Estimated by a model fitted to DFT

Task: estimate the ML-predicted r2SCAN+rVV10 result for TiTe2(0001)/Ta2Ni(211).
Answer: work per unit area to separate the interface into two free surfaces 1.91 J/m²

Q: What does ML-predicted r2SCAN+rVV10 give for ScRh3(100)/tetragonal YSi2(103)?
A: The work per unit area to separate the interface into two free surfaces is 5.33 J/m².

Task: estimate the ML-predicted r2SCAN+rVV10 result for ScB12(110)/LaMg3(100).
Answer: work per unit area to separate the interface into two free surfaces 3.35 J/m²

Q: What does ML-predicted r2SCAN+rVV10 give for CoAl(110) on CeO2(110) (remark: this method failed a lab check: a work of adhesion's change between two substrates)?
A: The reversible work per unit area to separate the interface into two free surfaces is 1.56 J/m².

Q: What does ML-predicted r2SCAN+rVV10 give for TaGe2(10-11)/Ir(110)?
A: The work per unit area to separate the interface into two free surfaces is 4.68 J/m².

Task: estimate the ML-predicted r2SCAN+rVV10 result for ZrTe3(001)/Mo2GaC(0001).
Answer: work per unit area to separate the interface into two free surfaces 2.22 J/m²

Task: estimate the ML-predicted r2SCAN+rVV10 result for Mg2SiO4(101)/MgAl2O4(100).
Answer: work per unit area to separate the interface into two free surfaces 2.42 J/m²

Task: estimate the ML-predicted r2SCAN+rVV10 result for IrGe4(10-11)/YB6(110).
Answer: work per unit area to separate the interface into two free surfaces 1.93 J/m²

Task: estimate the ML-predicted r2SCAN+rVV10 result for P63/mmc Cr2AlC(0001) on P6/mmm LaZn5(0001).
Answer: work per unit area to separate the interface into two free surfaces 4.07 J/m²

Task: estimate the ML-predicted r2SCAN+rVV10 result for Al3Sc(111) on Re-ended ReB2(0001) (rhenium diboride structure) (remark: this method has passed no lab check, and failed one on pairs that react).
Answer: reversible work per unit area to separate the interface into two free surfaces 4.24 J/m²

Task: estimate the ML-predicted r2SCAN+rVV10 result for Fe(110)/Nb3Si(110).
Answer: work per unit area to separate the interface into two free surfaces 4.92 J/m²

Task: estimate the ML-predicted r2SCAN+rVV10 result for NdPt2(110)/Ge(100) (remark: this method failed a lab check: work of separation).
Answer: work per unit area to separate the interface into two free surfaces 2.67 J/m²

Task: estimate the ML-predicted r2SCAN+rVV10 result for In(101)/rhombohedral BaTiO3(11-20) (remark: this method failed a lab check: work of separation).
Answer: work per unit area to separate the interface into two free surfaces 0.68 J/m²

Task: estimate the ML-predicted r2SCAN+rVV10 result for TiSi2(001) (Cmcm)/NdSe(100).
Answer: work per unit area to separate the interface into two free surfaces 1.52 J/m²

Task: estimate the ML-predicted r2SCAN+rVV10 result for P42/mnm TiO2(110) on C2/c SrAl4O7(001).
Answer: work per unit area to separate the interface into two free surfaces 2.26 J/m²

Q: What does ML-predicted r2SCAN+rVV10 give for TaRu(111)/SrCN2(01-12) (remark: this method failed a lab check: work of separation)?
A: The work per unit area to separate the interface into two free surfaces is 1.65 J/m².

Task: estimate the ML-predicted r2SCAN+rVV10 result for Zr2Ni(211)/Al(110).
Answer: work per unit area to separate the interface into two free surfaces 3.51 J/m²

Q: What does ML-predicted r2SCAN+rVV10 give for Im-3m Mo(111) on P63/mmc YSF(0001) (remark: this method failed a lab check: work of separation)?
A: The work per unit area to separate the interface into two free surfaces is 1.12 J/m².

Task: estimate the ML-predicted r2SCAN+rVV10 result for YGe3(001)/MoC(10-10).
Answer: work per unit area to separate the interface into two free surfaces 2.77 J/m²

Task: estimate the ML-predicted r2SCAN+rVV10 result for Ti2GaC(0001)/Pd3Sn(111).
Answer: work per unit area to separate the interface into two free surfaces 4.25 J/m²

Q: What does ML-predicted r2SCAN+rVV10 give for Pd3S(001)/GeF2(100) (remark: this method failed a lab check: work of separation)?
A: The work per unit area to separate the interface into two free surfaces is 0.82 J/m².

Task: estimate the ML-predicted r2SCAN+rVV10 result for Fd-3m LiGa(111) on P-6m2 GaSe(0001) (remark: this method failed a lab check: work of separation).
Answer: work per unit area to separate the interface into two free surfaces 0.38 J/m²

Task: estimate the ML-predicted r2SCAN+rVV10 result for P63/mmc Hf(10-10) on Pnma Nb2C(201).
Answer: work per unit area to separate the interface into two free surfaces 4.81 J/m²

Task: estimate the ML-predicted r2SCAN+rVV10 result for VH2(111)/Tc(10-11).
Answer: work per unit area to separate the interface into two free surfaces 4.34 J/m²

Q: What does ML-predicted r2SCAN+rVV10 give for Sr(111) on V-terminated VB2(0001) (remark: this method has passed no lab check, and failed one on pairs that react)?
A: The reversible work per unit area to separate the interface into two free surfaces is 1.89 J/m².

Task: estimate the ML-predicted r2SCAN+rVV10 result for MgPd(110)/hexagonal CdSe(10-10) (remark: this method failed a lab check: work of separation).
Answer: work per unit area to separate the interface into two free surfaces 1.18 J/m²

Task: estimate the ML-predicted r2SCAN+rVV10 result for IrSi(011)/hexagonal CdS(11-20) (remark: this method failed a lab check: work of separation).
Answer: work per unit area to separate the interface into two free surfaces 1.24 J/m²

Q: What does ML-predicted r2SCAN+rVV10 give for Zr2Se(100)/MnPd(110)?
A: The work per unit area to separate the interface into two free surfaces is 2.37 J/m².

Task: estimate the ML-predicted r2SCAN+rVV10 result for P4/mmm CoPt(001) on Fm-3m Ca(100).
Answer: work per unit area to separate the interface into two free surfaces 3.21 J/m²

Q: What does ML-predicted r2SCAN+rVV10 give for AgMg(110) on Zr-terminated Zr2SnC(0001) (remark: this method has passed no lab check, and failed one on pairs that react)?
A: The reversible work per unit area to separate the interface into two free surfaces is 2.72 J/m².

Task: estimate the ML-predicted r2SCAN+rVV10 result for ScSi(010)/zinc-blende BN(110) (remark: this method failed a lab check: work of separation).
Answer: work per unit area to separate the interface into two free surfaces 1.94 J/m²

Q: What does ML-predicted r2SCAN+rVV10 give for W2C(101)/t-HfO2(101) (remark: this method failed a lab check: work of separation)?
A: The work per unit area to separate the interface into two free surfaces is 2.19 J/m².